Surrogate-model predictions for known or invented materials:

Calculations on amorphous Si86Al14 oxynitride with 35% N with ML-DFT-r2SCAN (remark: a learned potential made the glass) yield a static k value of 5.92.
With ML-DFT-r2SCAN, we obtain for a-SiO2-GeO2-CaO (22 mol% GeO2 and 10 mol% CaO, balance SiO2) (remark: a learned potential made the glass) a static k value of 5.16.
With ML-DFT-r2SCAN, we obtain for a-Hf0.81La0.19OxNy (N/(N+O) = 0.11) (remark: a learned potential made the glass) a static k value of 21.5.
Calculations on amorphous Ca45Al31Ni24 oxynitride with 35% N with ML-DFT-r2SCAN (remark: a learned potential made the glass) yield a static k value of 13.2.